These calculated values have been blurred a little, so none is exact

We ran approximate DFT-HSE06 on a complex of a substitutional Ti impurity at the Si site and a substitutional Be impurity at the Si site in 4H-SiC (space group P6_3mc, No. 186) and found that its pair binding energy (positive = bound) for (Be(Si)-Ti(Si))′ from Be(Si)′ + Ti(Si)× is 0.06 eV.
We ran approximate DFT-r2SCAN on diffusion of the Sc(Hf)-V(Hf) complex in monoclinic HfO2 (net charge -5) (remark: The guest and the vacancy have formal charges of one sign, so they may repel, and be kept together only by the definition) and found that its barrier to migration in the [0 0 1] direction is 2.94 eV.